# Machine-learning estimates for known or invented materials (not first-principles results)

ML-r²SCAN with hybrid band edges run on a-Ho2O3/GaN stack (remark: a learned potential made the glass; this method failed a lab check; 4f levels left out) finished: electron barrier height = 1.2 eV
ML-RPBE run on Sc-Ru-Ir compound Sc3Ru2Ir in P-3m1, No. 164, (01-13) surface finished: E_surf = 1.9 J m⁻²
ML-r²SCAN+rVV10 run on molybdenum chloride MoCl4 in C2/m, No. 12, (1 0 0) surface finished: E_surf = 0.1 J m⁻²
ML-r²SCAN+rVV10 run on C7H6N6O2 in P-1, No. 2 finished: ΔH_f = 0.0 eV/atom